# Approximate values from a learned model for possibly hypothetical materials

| formula | space group | case | functional | remark | result |
|---|---|---|---|---|---|
| amorphous Nb49Li27Y14B10 oxynitride with 8% N | - | - | ML-r²SCAN with HSE06's shift | a learned potential made the glass; this method failed a lab check | n at 633 nm 2.087 |
| Sm(ClO3)3 | No. 14 | - | ML-DFT (r2SCAN) | - | density-of-states mass m_d* for holes 12.2 m0 |
| NiBi | No. 194 | - | ML-DFT (r2SCAN) | - | reflectance at 650 nm 62.7 % |
| Cs2CrOF5 | Cmcm | - | ML-r²SCAN+U and HSE06 | - | maximum polar-mode LO frequency ω_LO 967 cm-1 |
| CeIr2Sb2 | No. 139 | - | ML-DFT (r2SCAN) | - | Fermi-level DOS including spin-orbit effects 0.559 per eV per atom |
| TbNd2Bi6Cl3O12 | No. 4 | (010) surface plane | ML-DFT (r2SCAN) | - | E − E_VBM of occupied surface states 0.235 eV |
| NaSbO2 | No. 14 | - | ML-r²SCAN+rVV10 | - | density-of-states mass m_d* for holes 2.65 m0 |
| CsNbF3Cl3 | No. 160 | - | ML-r²SCAN+rVV10 | - | ΔE(VB1–VB2) 0.004 eV |
| MgVPd | Imma | - | ML-DFT (r2SCAN) | - | Debye temperature (Θ_D) 368 K |
| SmCe5 | Cmmm | - | ML-r²SCAN+rVV10 | - | smallest intraband plasma frequency 3.10 eV |
| Sc6La2C | Fm-3m | - | ML-DFT (r2SCAN) | - | imaginary part of the dielectric constant due to interband transitions at 3 eV 10.0 |
| Bi2O3(SeO4) | No. 1 | - | ML-r²SCAN shifted to the HSE06 gap | - | n(589 nm) 2.53 |